A fitted model's guesses for real and hypothetical materials (not calculations).

When Y2NiIr3Ga4 (P-4m2, tetragonal) is calculated with ML-r²SCAN, the estimated band gap is 0.0 eV.